# Learned estimates of DFT results for known or invented materials

## AlAs₁₋ₓPₓ (x = 0.125)/Al₀.₈₇₅Ga₀.₁₂₅P₀.₆₈₇₅Sb₀.₃₁₂₅ heterojunction on a (001) GaAs substrate
ML-HSE06 + SOC results
remark: this method failed a lab check
electron barrier from the first layer into the second: -0.04 eV